Rough figures, taken from calculations and perturbed at random

[approximate r2SCAN meta-GGA] Al2O3 (R-3c, #167), Zr hopping between interstitial positions, corundum, charge state +2: migration barrier (along [0 0 1]) = 3.07 eV
[approximate HSE06 hybrid DFT] monoclinic HfO2 (P21/c, #14), H interstitial paired with a native O interstitial (H_i–O_i): transition level below conduction band (-1/-3) = 1.37 eV
[approximate HSE06 hybrid DFT] diamond cubic Si, substitutional Zn impurity paired with the O interstitial (Zn_Si–O_i): binding energy (positive if they attract) (Zn_Si(0) + O_i(0) → Zn_Si–O_i(0)) = 0.86 eV
[approximate HSE06 hybrid DFT] cubic BN, S atom occupying a N lattice site paired with a Si atom occupying a B lattice site (SN–SiB): binding energy (positive if they attract) (S_N(+1) + Si_B(0) → S_N–Si_B(+1)) = -0.45 eV